# A fitted model's guesses for known or invented materials

HfSc2Co9 (space group R-3m)
functional: ML-r2SCAN
μ0M: 0.86 T